LaAgGeS3 [P21/m] by ML-HSE06 hybrid DFT → high-frequency dielectric constant 7.81
monoclinic copper(II) iodate (Cu(IO3)2) [#4], (1 0 -1)-oriented surface by ML-r²SCAN+U+rVV10 → ionization potential (IP) 7.13 eV
Ga in W at 650 K by ML-r2SCAN meta-GGA → free energy change per solute atom on segregation from the bulk to grain boundaries -1.00 eV
hexagonal zirconium (Zr) [#194], dilute Mn dopant by ML-r2SCAN meta-GGA → ΔH_sol (elemental solute reference) 0.36 eV
PbZrO3/Ba0.5Sr0.5Zr0.75Sn0.25O3 (substrate: Sr0.5Pb0.5ZrO3(001)) by an ML model of a dielectric-dependent hybrid with spin–orbit coupling (remark: this method failed a lab check) → valence band step from the second layer to the first layer 1.26 eV
orthorhombic MoWTe2S2 [#26] by ML-r²SCAN+rVV10 → bulk modulus 49.2 GPa
PbCdF4 [P4/mmm] by ML-r2SCAN meta-GGA → hole effective mass m_p* 2.31 m_0
ScB12 on AlN(0001) by ML-r2SCAN meta-GGA → interface energy E_int 1.65 J/m²
Ir(001) deposited on Ta2O5(100) (B-type pentoxide structure) by ML-r²SCAN+rVV10 with HSE06 band edges → n-type barrier height 1.53 eV
Ag(111) on Si-ended La2SiO5(010) (X1 oxyorthosilicate structure) by ML-r²SCAN+rVV10 (remark: this method failed a lab check) → work of interfacial separation per unit area 0.64 J/m²
orthorhombic Pt2Pd2Pr3Si4 [#71] by ML-r2SCAN meta-GGA (remark: 4f levels left out) → estimated energy gap 0.00 eV
trigonal Pb3Zn3U2O12 [#164], (01-13)-oriented surface, from the bulk band edges by ML-HSE06 hybrid DFT → ionization potential (IP) 6.44 eV
Re(0001) deposited on IrO2(110) (rutile structure) by ML-r²SCAN+rVV10 (remark: this method failed a lab check) → work of interfacial separation per unit area 3.25 J/m²
monoclinic GaCuBaP2 [#14], Cu_i diffusion, ion charge: 2, path: the easiest by ML-r²SCAN+rVV10 on a learned potential's paths → diffusion energy barrier 0.43 eV
tetragonal Ag3AsSe4 [#121], (1 0 0)-oriented surface by ML-r²SCAN+rVV10 → work function Φ 5.51 eV
rhombohedral TaRa3NaO6 [#167] by ML-r2SCAN meta-GGA → bulk modulus 83 GPa
BaHfxTi1−xO3 (x = 0.25)/LaScO3 (substrate: BaSn0.75Ge0.25O3(001)) by an ML model of a dielectric-dependent hybrid with spin–orbit coupling (remark: this method failed a lab check) → conduction band step from the first layer to the second layer 2.71 eV
Te in Al at 550 K by ML-r2SCAN meta-GGA → free energy change per solute atom on segregation from the bulk to grain boundaries -1.09 eV
rhombohedral Ir4Rh [#166] by ML-r2SCAN meta-GGA → modulus of rigidity 222 GPa
trigonal C4H10ONBr [#149] by ML-r²SCAN, quasi-harmonic to first order → r2SCAN-calculated average linear thermal expansivity at T = 300 K 26.6 ×10⁻⁶ K⁻¹
a-SiO2–Y2O3–La2O3 (79.5 mol% SiO2, 14.5 mol% Y2O3, 6 mol% La2O3) by an ML model of a learned potential → mass density 3.39 g/cm3
C2/c Ta6S(10-1) on F-43m AgI(110) by ML-r²SCAN+rVV10 (remark: this method failed a lab check) → interface separation energy 1.61 J/m²
orthorhombic CoIn2AsP3H3 [#36] by ML-HSEsol → estimated energy gap 1.47 eV
amorphous Sc0.7Mg0.3O1.35/GaAs interface by ML-r²SCAN with hybrid band edges (remark: a learned potential made the glass; this method failed a lab check) → conduction-band offset ΔE_c (insulator minus the semiconductor) 2.04 eV
orthorhombic Pr2SrO4 [#62], V_Sr by ML-r²SCAN with HSE06 band edges (remark: further charges may be stable; 4f levels left out) → E(+/0) - E_VBM 0.74 eV
cubic Sn34As2P31C [#216] by ML-r²SCAN+rVV10 → bulk modulus 59 GPa
orthorhombic SnSr2BaO5 [#63] by ML-r2SCAN meta-GGA → estimated energy gap 3.36 eV
tetragonal Rh3Mn2Ti [#123] by ML-PBEsol with spin–orbit coupling → electrical resistivity at 300 K 23.6 μΩ cm
monoclinic RuCu2O5 [#12] by ML-r2SCAN meta-GGA → electron effective mass 3.5 m_0
a-B2O3-Al2O3-ZnO (molar ratio 85.6:6.7:7.7) by ML-r2SCAN meta-GGA (remark: a learned potential made the glass) → low-frequency dielectric constant 3.92
tetragonal PtFe4Hf5 [#123] by ML-r2SCAN meta-GGA → electrical resistivity at 300 K 20.0 μΩ cm
chalcopyrite magnesium germanium phosphide, Mg vacancy migration, ion charge: 2, path: the easiest by ML-HSE06 on a learned potential's paths → diffusion energy barrier 0.64 eV